Estimates from a network trained on simulations (not first-principles results)

[ML-r2SCAN with HSE06's shift] AlYOx glass (Al:Y = 53:47) (remark: a learned potential made the glass; this method failed a lab check): predicted Tauc gap = 5.68 eV
[ML-r2SCAN with HSE06's shift] amorphous Ni50Si43Sc7 oxynitride with 50% N (remark: a learned potential made the glass; this method failed a lab check): predicted Tauc gap = 3.52 eV
[ML-r2SCAN with HSE06's shift] P0.59Te0.16S0.13Se0.12 glass (remark: a learned potential made the glass; this method failed a lab check): predicted Tauc gap = 1.08 eV
[ML-r2SCAN with HSE06's shift] amorphous Te67Ba33 oxide (remark: a learned potential made the glass; this method failed a lab check): predicted Tauc gap = 3.79 eV
[ML-r2SCAN with HSE06's shift] Hf0.77Nb0.15Si0.08Ox glass (remark: a learned potential made the glass; this method failed a lab check): predicted Tauc gap = 4.47 eV
[ML-r2SCAN with HSE06's shift] Te0.82La0.18Ox glass (remark: a learned potential made the glass; this method failed a lab check): predicted Tauc gap = 3.69 eV
[ML-r2SCAN with HSE06's shift] glassy Sn0.74In0.26 (remark: a learned potential made the glass; this method failed a lab check): predicted Tauc gap = 0.58 eV
[ML-r2SCAN with HSE06's shift] Ta0.64Y0.36Ox glass (remark: a learned potential made the glass; this method failed a lab check): predicted Tauc gap = 4.86 eV
[ML-r2SCAN with HSE06's shift] La0.5Lu0.37Zr0.13Ox glass (remark: a learned potential made the glass; this method failed a lab check): predicted Tauc gap = 5.09 eV
[ML-r2SCAN with HSE06's shift] Sb0.86Te0.14 glass (remark: a learned potential made the glass; this method failed a lab check): predicted Tauc gap = 0.27 eV
[ML-r2SCAN with HSE06's shift] Al0.78Mg0.17La0.05Ox glass (remark: a learned potential made the glass; this method failed a lab check): predicted Tauc gap = 5.93 eV
[ML-r2SCAN with HSE06's shift] amorphous S57Si35Hf8 (remark: a learned potential made the glass; this method failed a lab check): predicted Tauc gap = 2.43 eV
[ML-r2SCAN with HSE06's shift] amorphous Mg52Si48 oxynitride with 45% N (remark: a learned potential made the glass; this method failed a lab check): predicted Tauc gap = 4.59 eV
[ML-r2SCAN with HSE06's shift] amorphous Ge25Se53S22 (remark: a learned potential made the glass; this method failed a lab check): predicted Tauc gap = 1.90 eV
[ML-r2SCAN with HSE06's shift] amorphous Ti43Nb31Ge26 oxide (remark: a learned potential made the glass; this method failed a lab check): predicted Tauc gap = 4.23 eV
[ML-r2SCAN with HSE06's shift] Si0.65Mg0.26B0.09Ox glass (remark: a learned potential made the glass; this method failed a lab check): predicted Tauc gap = 6.52 eV
[ML-r2SCAN with HSE06's shift] Zn0.54Ta0.46Ox glass (remark: a learned potential made the glass; this method failed a lab check): predicted Tauc gap = 4.56 eV
[ML-r2SCAN with HSE06's shift] Ge0.46S0.37Sb0.17 glass (remark: a learned potential made the glass; this method failed a lab check): predicted Tauc gap = 0.52 eV
[ML-r2SCAN with HSE06's shift] Te0.81Ge0.1Ga0.09 glass (remark: a learned potential made the glass; this method failed a lab check): predicted Tauc gap = 0.62 eV
[ML-r2SCAN with HSE06's shift] amorphous Al83Bi17 oxide (remark: a learned potential made the glass; this method failed a lab check): predicted Tauc gap = 4.38 eV
[ML-r2SCAN with HSE06's shift] tungsten oxynitride glass (WO2.696N0.203) (remark: a learned potential made the glass; this method failed a lab check): predicted Tauc gap = 3.70 eV
[ML-r2SCAN with HSE06's shift] Sb0.52Te0.32Ga0.16 glass (remark: a learned potential made the glass; this method failed a lab check): predicted Tauc gap = 0.35 eV
[ML-r2SCAN with HSE06's shift] amorphous In38Se53Si9 (remark: a learned potential made the glass; this method failed a lab check): predicted Tauc gap = 1.18 eV
[ML-r2SCAN with HSE06's shift] Si0.67P0.18Ti0.15Ox glass (remark: a learned potential made the glass; this method failed a lab check): predicted Tauc gap = 4.75 eV